Estimates for ideal, clean interfaces

Crystal  Functional  Remark  Result
SrCeN2(10-14) covered by SrMoO4(001)  estimated r²SCAN+rVV10  -  work of separation per unit area 1.01 J m⁻²
TiO2(101) (anatase type)–Os(0001) interface  estimated r²SCAN+rVV10  this method failed a lab check: a work of adhesion's change between two substrates  interface separation energy 1.23 J m⁻²
RbPrSe2(10-11) covered by ScNi2(111)  estimated r²SCAN+rVV10  this method failed a lab check: work of separation  work of separation per unit area 1.12 J m⁻²
MgPd(110) covered by ThGe(100)  estimated r²SCAN+rVV10  -  work of separation per unit area 2.03 J m⁻²